Compound  Symmetry  System  Theory  Remark  Result
amorphous zinc-silicon-selenium (13 at.% Zn, 17 at.% Si and 70 at.% Se)  -  -  ML-r2SCAN+rVV10  a learned potential made the glass  formation energy -0.35 eV/atom
Li₃CaAs₂P₄  C222₁  (011) surface plane  an ML model of the study of adsorption in HSE06 (starting from r2SCAN+rVV10's structures)  -  adsorption energy of O by HSE06 -0.40 eV
Ti₉Ni₂C₈  I4/mmm  (110) surface plane  ML-RPBE  -  adsorption energy of Cl by RPBE -1.69 eV
gamma-Cu₂V₂O₇  -  -  ML-DFT-r2SCAN  -  electronic permittivity by r2SCAN 5.18
BaGe₄O₉  P6̄c2  barium diffusion via vacancies, ion charge: 2, path: the easiest  ML-HSE06 on a learned potential's paths  -  migration barrier 1.41 eV
NaCuHfS₃  Cmcm  (010) surface plane  ML-DFT-r2SCAN  -  ionization potential 2.95 eV
FrNaGa₂Cl₈  R3̄  -  ML-r2SCAN+rVV10  -  formation energy -1.76 eV/atom
Ta₅WCrC₅  P4/nmm  -  ML-DFT-r2SCAN  -  predicted band gap 0.00 eV
olivine-type Ca₂SiS₄  -  Cl_S center  ML-r2SCAN with HSE06 band edges  further charges may be stable  transition level above valence band (0/-1) 3.13 eV
Li₂PdF₆  P2₁/c  -  ML-DFT-r2SCAN  -  static dielectric constant 6.00
Pb₂AlCr₃S₈  R3̄m  -  ML-r2SCAN and HSE06  -  static dielectric constant 15.6
Rb4I3F  Immm  -  ML-r2SCAN+rVV10  -  electron effective mass 0.38 m_e
Ba₄Sc₂Ge₂C₃O₃  C2  -  ML-r2SCAN+rVV10  -  formation energy -1.58 eV/atom
a-Al-Ta-Si-O (cation ratio Al:Ta:Si = 45:43:12)  -  -  ML-DFT-r2SCAN  a learned potential made the glass  formation energy -3.00 eV/atom
AlP/ZnSe₀.₃₇₅Te₀.₆₂₅ heterojunction, strained to Ge (110)  -  -  ML-HSE06 + SOC  this method failed a lab check  electron barrier from the first layer into the second 0.47 eV
TiH₂/ZnO(101̄0) interface  -  -  ML-r2SCAN with HSE06 band edges  this method failed a lab check  electron barrier -0.16 eV
LiAgS₃O₆  P1̄  N_O center  ML-DFT-HSE06  further charges may be stable  transition level above valence band (0/-1) 1.33 eV
BeSiAsP  I2₁2₁2₁  Al_Si center, growth conditions giving the lowest defect formation energy  ML-r2SCAN with HSE06 band edges  further charges may be stable  formation energy with Fermi level in mid gap 0.26 eV
KZnMoO₄(OH)  Pnma  -  ML-r2SCAN+rVV10  -  shear modulus 23.9 GPa
Ni(100)/1L Sb₂Te₃  -  -  ML-r2SCAN+rVV10  -  unrelaxed work of separation 2.68 J/m²
Ni₆P₂S  P6̄2m  -  ML-DFT-HSE06  -  predicted band gap 0.00 eV
C3H20Cl2Br2O5Ti  P-1  -  ML-DFT-HSE06  -  predicted band gap 3.90 eV
Ba₃Ca₄O₇  Immm  -  ML-DFT-r2SCAN  -  static dielectric constant 29.6
α-Cr  -  dilute S solute  ML-DFT-r2SCAN  -  heat of solution from its element 1.29 eV
a-ZrO₂ with a Ti₃Sn overlayer  -  -  ML-DFT-r2SCAN  a learned potential made the glass; this method failed a lab check  effective work function 3.79 eV
a-In-Si-Al-O (cation ratio In:Si:Al = 69:19:12)  -  -  ML-DFT-r2SCAN  a learned potential made the glass  static dielectric constant 12.8
Al₀.₁₈₇₅Ga₀.₈₁₂₅As/Zn₀.₃₇₅Cd₀.₅Mg₀.₁₂₅S heterojunction, strained to InAs₀.₀₂₅P₀.₉₇₅ (110)  -  -  ML-HSE06 + SOC  this method failed a lab check  electron barrier from the first layer into the second -0.01 eV
MnCuB  P4/mbm  (310) surface  ML-DFT-r2SCAN  -  work function 4.59 eV
cubic Rh₂P(100) with a trigonal Ti₂O(0001) overlayer  -  -  ML-r2SCAN+rVV10  this method failed a lab check  work of separation 5.97 J/m²
Zn₉Bi₇P₃Se₆O₄₁  P1  -  ML-DFT-r2SCAN  -  electronic permittivity by r2SCAN 3.96
La₃In/GaAs(100) interface  -  -  ML-r2SCAN with HSE06 band edges  this method failed a lab check  electron barrier 0.19 eV
Ag₂HgGeTe₃Se  Cm  V_Ag center  ML-DFT-HSE06  further charges may be stable  transition level above valence band (0/-1) 0.04 eV